About these data: all values are estimated by a machine-learned model of the named method and are neither calculated nor measured. Some random noise has been added.

Surrogate HSE06 binding energy for neutral pair from neutral constituents (> 0 is attractive) for a nickel–scandium defect pair (Ni_Ge–Sc_Ge) in zincblende Si₀.₅Ge₀.₅ (F4̄3m, ordered alloy): 0.6 eV.
The surrogate HSE06 binding energy (neutral defects, positive = bound) for a vacancy of Ge next to Ca on Ge's site in diamond-cubic Ge (Fd-3m) is 2.6 eV.
What does surrogate HSE06 give for the neutral-interstitial binding energy of a single copper interstitial bound to the Ga4V complex in diamond cubic Si (Fd-3m)? 2.5 eV.
With exchange and correlation described by surrogate HSE06, the association energy (neutral defects, > 0 is attractive) for an interstitial Mo atom neighboring a substitutional Fe atom in diamond-cubic Ge is 2.7 eV.
The entry for H replacing Si next to Y replacing Si in zinc-blende Si0.5Ge0.5 (long-range-ordered alloy) records the surrogate HSE06 binding energy (positive if they attract) (between neutral defects) as about 2.0 eV.
Result for Au on Si's site next to interstitial Au in diamond cubic Si (Fd-3m), surrogate HSE06 level, binding energy (positive if they attract) (between neutral defects): 1.0 eV.
The surrogate HSE06 number for the binding energy of the complex (isolated defects minus complex) for neutral pair from neutral constituents of a pair made of Cr at a substitutional site and Re at a substitutional site in diamond-cubic germanium (Fd3̄m) is 1.61 eV.
According to surrogate HSE06, the interstitial-to-cluster binding energy for the defect in diamond cubic Si (Fd3̄m, #227) made by adding an extra tantalum atom between lattice sites to a vacancy with four Se on neighbouring lattice sites (remark: all defects neutral) equals 0.82 eV.
We report the surrogate HSE06 binding energy E_b (neutral pair from neutral constituents, positive if bound) for the Ni–Cu complex (Ni_i–Cu_i) in zinc blende Si0.5Ge0.5 (F-43m, ordered alloy) as 0.8 eV.
For the complex formed when an interstitial chlorine atom joins a single Al3V defect in germanium, the surrogate HSE06 interstitial detachment energy (cost of moving the added interstitial far from the cluster, all species neutral) is 4.3 eV.
What does surrogate HSE06 give for the association energy (isolated defects minus complex) for neutral defects of a pair made of substitutional Sb on the Ge site and W at an interstitial site in zinc-blende SiGe (F-43m, cubic, atomically ordered alloy)? 0.1 eV.
Our surrogate HSE06 estimate of the interstitial-to-cluster binding energy for interstitial sodium attached to a vacant site bordered by four C in substitutional positions in diamond-cubic Ge (Fd-3m) (remark: all defects neutral) is 3.94 eV.
Within surrogate HSE06, the pairing energy (neutral pair from neutral constituents, > 0 is attractive) for the Al–Sc complex (Al_Ge–Sc_Si) in zinc-blende SiGe (F-43m, ordered alloy) comes to 0.6 eV.
Next is vanadium on Ge's site next to interstitial Hf in zinc-blende SiGe (F-43m, an ordered alloy), where surrogate HSE06 puts the pair binding energy (neutral pair from neutral constituents, energy released on pairing) at 1.89 eV.
The surrogate HSE06 attachment energy (one extra neutral interstitial joining a neutral cluster, positive if bound) for Si containing the H_i defect attached to a monovacancy with four Sb substituted in its first shell is about 1.2 eV.
According to surrogate HSE06, the total cluster binding energy for a cluster of one As and three In substituted next to a vacancy in α-Ge (remark: all defects neutral) equals 4.6 eV.
